Estimated by a model fitted to DFT

monoclinic HfO2, nearest-neighbour pair of interstitial F and one Cu atom in an interstitial position / ML-predicted HSE06 / binding energy evaluated at the host's own trapped hole's level: -0.32 eV
monoclinic ZrO2, Ba replacing a Zr atom paired with Ta in place of one Zr atom / ML-predicted HSE06 / binding energy (positive if they attract) (Fermi level at the conduction band's bottom): 0.17 eV
α-Al2O3, complex of a single Zn atom replacing Al and a single Li atom replacing Al at nearest-neighbour separation / ML-estimated HSE06 / E_B (neutral): 0.54 eV
cubic ZnTe, nearest-neighbour configuration of Fe at an interstitial site and an extra H atom between lattice sites / surrogate HSE06 / binding energy (positive if they attract) (between neutral defects): 1.66 eV
β-Si3N4, Zn on Si's site next to a vacancy of N / surrogate HSE06 / neutral binding energy: 4.82 eV
quartz (SiO2) [P3221], Nb substituting for Si paired with a Li_i interstitial / ML-HSE06 / binding energy with the Fermi level at mid-gap: -0.41 eV
bixbyite In2O3, As on O's site next to Mg on In's site / ML-predicted HSE06 / binding energy evaluated at the host's own trapped hole's level: 2.19 eV
hexagonal GaN, Y substituting for Ga with a single Mn interstitial as its nearest neighbour / ML-predicted HSE06 / binding energy of the 0 complex: 0.25 eV
alpha-SnO [P4/nmm], Ta in place of one Sn atom beside In at a Sn site / surrogate HSE06 / binding energy of the neutral pair: 0.87 eV
HfZrO4 [Pc], nearest-neighbor pair of an extra, interstitial O atom and a Ga atom occupying a Hf site, an ordered alloy / estimated HSE06 / binding energy at E_F = the host's own trapped hole's level: 0.74 eV
silicon, one Co atom in an interstitial position in the first coordination shell of interstitial Li / surrogate HSE06 / defect-pair binding energy for Co_i(+1) + Li_i(+1) → Co_i–Li_i(+2): -0.28 eV
4H-SiC [P63mc], Ge_Si-O_Si pair / estimated HSE06 / reaction energy gain for Ge_Si(0) + O_Si(0) → Ge_Si–O_Si(0): 0.24 eV